compound & symmetry & method & result \\
\hline
AlSi$_3$C$_3$N & Pm, monoclinic & ML-r2SCAN meta-GGA & largest phonon band gap 9 cm^-1 \\
Zr$_4$Zn$_2$GaIr & P6$_3$/mmc, hexagonal & ML-r2SCAN meta-GGA & dip position in the reflection spectrum 490 nm \\
RbBeGaS3 & Cm & ML-r2SCAN meta-GGA & B/G ratio 1.7 \\
LaIF$_2$ & Cmcm, orthorhombic & ML-r2SCAN+U shifted to the HSE06 gap & Δn at 589 nm 0.11 \\